Surrogate-model predictions

Task: estimate the surrogate DFT-HSE06 result for the carbon-lanthanum pair (C_O–La_Cu) in Cu2O (dicopper oxide) [Pn-3m, cubic].
Answer: binding energy (positive if they attract) (C_O(-1) + La_Cu(+2) → C_O–La_Cu(+1)) 1.66 eV

Q: What does ML-predicted DFT-HSE06 give for Ba on Ga's site next to Sn on In's site in CuAu-I ordered InGaAs2 [P-4m2] (an ordered alloy)?
A: The binding energy (positive if they attract) (Ba_Ga(-1) + Sn_In(+1) → Ba_Ga–Sn_In(0)) is 0.35 eV.

Q: What does ML-predicted DFT-HSE06 give for Be on Y's site next to Ga on Y's site in cubic Y2O3 [Ia-3]?
A: The binding energy (positive if they attract) (between neutral defects) is 0.63 eV.

Task: estimate the estimated DFT-HSE06 result for As on Ga's site next to interstitial C in beta-Ga2O3 [C2/m].
Answer: binding energy (positive if they attract) (As_Ga(0) + C_i(+1) → As_Ga–C_i(+1)) 0.73 eV

Q: What does estimated DFT-HSE06 give for Ga on P's site next to P on In's site in zinc-blende InP [F-43m]?
A: The binding energy (positive if they attract) (Ga_P(-1) + P_In(+2) → Ga_P–P_In(+1)) is 1.73 eV.

Q: What does estimated DFT-HSE06 give for the chlorine-sodium pair (Cl_N–Na_i) in wurtzite aluminium nitride [P63mc, hexagonal]?
A: The binding energy (positive if they attract) (Cl_N(0) + Na_i(+1) → Cl_N–Na_i(+1)) is 0.85 eV.

Q: What does ML-DFT-HSE06 give for the lithium-potassium pair (Li_Hf–K_i) in monoclinic hafnium dioxide [P21/c, monoclinic]?
A: The binding energy (positive if they attract) (Li_Hf(0) + K_i(+1) → Li_Hf–K_i(+1)) is 1.15 eV.

Task: estimate the ML-predicted DFT-HSE06 result for the arsenic-calcium pair (As_Si–Ca_Si) in quartz (silicon dioxide) [P3221, trigonal].
Answer: binding energy (positive if they attract) (As_Si(+1) + Ca_Si(-2) → As_Si–Ca_Si(-1)) 2.58 eV

Q: What does ML-estimated DFT-HSE06 give for the hydrogen-manganese pair (H_i–Mn_i) in beta-trisilicon tetranitride [P63/m, hexagonal]?
A: The binding energy (positive if they attract) (H_i(+1) + Mn_i(+1) → H_i–Mn_i(+2)) is -0.19 eV.

Q: What does ML-DFT-HSE06 give for the sodium-oxygen pair (Na_Ge–O_i) in diamond-cubic germanium?
A: The binding energy (positive if they attract) (Na_Ge(-1) + O_i(0) → Na_Ge–O_i(-1)) is 1.03 eV.

Q: What does estimated DFT-HSE06 give for the aluminum-carbon pair (Al_Si–C_O) in zircon (ZrSiO4)?
A: The binding energy (positive if they attract) (Al_Si(-1) + C_O(+1) → Al_Si–C_O(0)) is 0.77 eV.

Task: estimate the ML-estimated DFT-HSE06 result for a defect pair of Cu at the B position and Be at the B position in cubic boron arsenide [F4̄3m, no. 216].
Answer: binding energy (positive if they attract) (Be_B(-1) + Cu_B(+1) → Be_B–Cu_B(0)) 0.46 eV

Q: What does ML-DFT-HSE06 give for the carbon-nickel pair (C_Al–Ni_i) in sapphire (aluminium oxide)?
A: The binding energy (positive if they attract) (Fermi level at mid-gap) is 2.24 eV.

Task: estimate the ML-DFT-HSE06 result for interstitial Li next to interstitial O in zinc-blende GaAs [F-43m].
Answer: binding energy (positive if they attract) (between neutral defects) 0.26 eV

Task: estimate the estimated DFT-HSE06 result for Mo on Al's site next to Sr on La's site in rhombohedral LaAlO3 [R-3c].
Answer: binding energy (positive if they attract) (Mo_Al(-1) + Sr_La(-1) → Mo_Al–Sr_La(-2)) -0.06 eV

Q: What does ML-predicted DFT-HSE06 give for the sulfur-fluorine pair (S_O–F_i) in monoclinic zirconium oxide?
A: The binding energy (positive if they attract) (S_O(0) + F_i(-1) → S_O–F_i(-1)) is 0.49 eV.

Task: estimate the ML-predicted DFT-HSE06 result for the carbon-sodium pair (C_i–Na_i) in c-elemental silicon.
Answer: binding energy (positive if they attract) (C_i(-1) + Na_i(+1) → C_i–Na_i(0)) 1.07 eV

Q: What does ML-DFT-HSE06 give for the arsenic-cobalt pair (As_N–Co_i) in wurtzite gallium(III) nitride?
A: The binding energy (positive if they attract) (As_N(0) + Co_i(+2) → As_N–Co_i(+2)) is 0.28 eV.

Task: estimate the ML-DFT-HSE06 result for the nitrogen-tellurium pair (N_Sb–Te_Sb) in cubic gallium(III) antimonide.
Answer: binding energy (positive if they attract) (between neutral defects) 0.08 eV

Task: estimate the ML-DFT-HSE06 result for the oxygen-selenium pair (O_Si–Se_Ge) in zinc-blende SiGe (alloy in an ordered configuration).
Answer: binding energy (positive if they attract) (O_Si(0) + Se_Ge(+2) → O_Si–Se_Ge(+2)) 1.71 eV

Task: estimate the ML-estimated DFT-HSE06 result for C on La's site next to C on La's site in hexagonal La2O3 [P-3m1].
Answer: binding energy (positive if they attract) (C_La(-3) + C_La(-3) → C_La–C_La(-6)) 1.44 eV

Task: estimate the ML-predicted DFT-HSE06 result for the rhenium-manganese pair (Re_Mg–Mn_i) in B1 magnesia.
Answer: binding energy (positive if they attract) (Re_Mg(+3) + Mn_i(+3) → Re_Mg–Mn_i(+6)) -2.97 eV

Q: What does ML-estimated DFT-HSE06 give for Al on Sn's site next to Sr on Sn's site in rutile SnO2 [P42/mnm]?
A: The binding energy (positive if they attract) (Fermi level at the valence band's top) is 0.99 eV.

Task: estimate the ML-estimated DFT-HSE06 result for the nitrogen-silicon pair (N_C–Si_C) in cubic diamond (carbon).
Answer: binding energy (positive if they attract) (N_C(0) + Si_C(0) → N_C–Si_C(0)) 1 eV

Task: estimate the ML-predicted DFT-HSE06 result for the titanium-iron pair (Ti_W–Fe_i) in 2H-tungsten(IV) selenide.
Answer: binding energy (positive if they attract) (Ti_W(-2) + Fe_i(+1) → Ti_W–Fe_i(-1)) 1 eV

Q: What does surrogate DFT-HSE06 give for the oxygen-tungsten pair (O_F–W_Ca) in fluorite calcium difluoride?
A: The binding energy (positive if they attract) (between neutral defects) is 3.87 eV.

Q: What does estimated DFT-HSE06 give for the lithium-yttrium pair (Li_Zn–Y_Zn) in zinc-blende ZnSe?
A: The binding energy (positive if they attract) (between neutral defects) is 2.85 eV.

Task: estimate the ML-estimated DFT-HSE06 result for the arsenic-lanthanum pair (As_Si–La_C) in 4H-carborundum [P63mc, hexagonal].
Answer: binding energy (positive if they attract) (As_Si(+1) + La_C(0) → As_Si–La_C(+1)) 0.86 eV

Q: What does ML-estimated DFT-HSE06 give for interstitial Fe next to interstitial N in BN [F-43m]?
A: The binding energy (positive if they attract) (Fe_i(+1) + N_i(-1) → Fe_i–N_i(0)) is 2.71 eV.

Q: What does estimated DFT-HSE06 give for N on O's site next to N on O's site in alpha-SnO [P4/nmm]?
A: The binding energy (positive if they attract) (Fermi level at mid-gap) is -0.05 eV.

Task: estimate the surrogate DFT-HSE06 result for Cl on S's site next to interstitial Cu in zinc-blende ZnS [F-43m].
Answer: binding energy (positive if they attract) (between neutral defects) 1.46 eV

Q: What does ML-DFT-HSE06 give for B on Si's site next to I on O's site in Si2N2O [Cmc21]?
A: The binding energy (positive if they attract) (B_Si(+1) + I_O(+1) → B_Si–I_O(+2)) is 2.6 eV.